Approximate values: calculated results with some random noise added.

[approximate r²SCAN] The pair binding energy (isolated defects minus complex) for C$_{N}^{•••}$ + V$_{Al}^{•}$ -> (C$_{N}$-V$_{Al}$)$^{••••}$ for substitutional C on the N site adjacent to an Al monovacancy in wurtzite aluminium nitride (remark: C_N–v_Al(+4) can rearrange into a lower defect; C_N–v_Al(+4) may not be converged; C_N–v_Al can rearrange into a lower defect; v_Al can rearrange into a lower defect) is about 6.51 eV.
For reference, the approximate r²SCAN pair binding energy (isolated defects minus complex) for Ca$_{Zr}^{×}$ + La$_{Zr}^{×}$ -> (Ca$_{Zr}$-La$_{Zr}$)$^{×}$ for Ca on Zr's site next to La on Zr's site in monoclinic ZrO2 (P21/c) (remark: the host may rearrange around Ca_Zr–La_Zr(0); the host may rearrange around Ca_Zr(0)) is 1.09 eV.
The short answer is that the approximate PBE0 pair binding energy (isolated defects minus complex) for Si$_{Hf}^{×}$ + V$_{O}^{••}$ -> (Si$_{Hf}$-V$_{O}$)$^{••}$ for Si on Hf's site next to a vacancy of O in HfO2 (Pca21) is 1.40 eV.
In the case of As on Si's site next to interstitial O in diamond cubic Si (Fd-3m), the pair binding energy (isolated defects minus complex) for As$_{Si}^{•}$ + O$_{i}^{×}$ -> (As$_{Si}$-O$_{i}$)$^{•}$ from approximate HSE is about -0.10 eV.
We consider substitutional N on the O site adjacent to an O monovacancy in quartz (silicon(IV) oxide) (P3$_2$21) (remark: N_O–v_O(+1) has rearranged away from the named sites), for which the approximate r²SCAN pair binding energy (isolated defects minus complex) for N$_{O}^{×}$ + V$_{O}^{•}$ -> (N$_{O}$-V$_{O}$)$^{•}$ is about 3.6 eV.
Estimated pair binding energy (isolated defects minus complex) for Fermi energy at the conduction band edge for substitutional B on the Ge site adjacent to substitutional B on the Ge site in zinc-blende Si$_{0.5}$Ge$_{0.5}$ (F$\bar{4}$3m, atomically ordered alloy) (approximate HSE): about -0.71 eV.
The approximate HSE data give the pair binding energy (isolated defects minus complex) for Fe$_{Ga}^{×}$ + Sn$_{Ga}^{•}$ -> (Fe$_{Ga}$-Sn$_{Ga}$)$^{•}$ for Fe on Ga's site next to Sn on Ga's site in beta-Ga2O3 (C2/m) as -0.21 eV.
The approximate r²SCAN data give the pair binding energy (isolated defects minus complex) for As$_{Si}^{×}$ + C$_{O}^{×}$ -> (As$_{Si}$-C$_{O}$)$^{×}$ for As on Si's site next to C on O's site in alpha-quartz SiO2 (P3221) (remark: As_Si–C_O can rearrange into a lower defect) as 3.23 eV.
